Surrogate-model predictions

{"formula": "TiSi-ended Ti5Si3 (0001) (Mn5Si3 type)/CuPd (110) interface", "xc": "ML-predicted r2SCAN+rVV10", "remark": "this method has passed no lab check, and failed one on pairs that react", "ideal work of separation (W_sep) [J/m²]": 3.79}
{"formula": "cubic LaSn3 (110) deposited on body-centered cubic W (100)", "xc": "ML-predicted r2SCAN+rVV10", "separation work [J/m²]": 3.3}